Output of a DFT surrogate (not calculations):

With ML-r2SCAN, we obtain for Y₆Mg₁₀Zn₁₂Si₉Ir₃ [No. 107] a resistivity at 300 K of 39.6 μΩ cm.
With ML-r2SCAN, we obtain for the Zr-Pd-Ag compound ZrPdAg [No. 107] a resistivity at 300 K of 13.0 μΩ cm.
Calculations on the niobium vanadium selenide Nb₂VSe₄ [No. 12] with ML-r2SCAN yield a resistivity at 300 K of 171 μΩ cm.
With ML-PBEsol + spin-orbit coupling, we obtain for YGaPPd₅ [No. 123] a resistivity at 300 K of 29.5 μΩ cm.
With ML-r2SCAN, we obtain for Bi4GeS3 [P4/mmm] a resistivity at 300 K of 60 μΩ cm.
With ML-r2SCAN, we obtain for the Sm-Sc-Bi compound SmSc₃Bi [No. 189] a resistivity at 300 K of 107 μΩ cm.
With ML-r2SCAN, we obtain for Ca24P10N3 [P4/mmm] a resistivity at 300 K of 60 μΩ cm.
With ML-PBEsol, we obtain for MnZnGa2Au3 [Pmm2] a resistivity at 300 K of 21.9 μΩ cm.